# Learned estimates of DFT results for known or invented materials

[ML-r2SCAN] YScHf2As4 in P2/m: bulk modulus B = 109 GPa
[ML-DD-RSH-CAM] Ca5Nb4O15 in P-3m1, No. 164, interstitial Ca (Ca_i) (remark: further charges may be stable): charge-state transition level (0/+1) referenced to the VBM = 5.0 eV
[ML-r2SCAN+rVV10] pyrite-type PdSb2 (100)/tetragonal AgAlS2 (110) (remark: this method failed a lab check): interfacial work of separation = 0.6 J/m^2
[ML-r2SCAN] NaVO3 in Cc, No. 9: electron effective mass = 3 m_e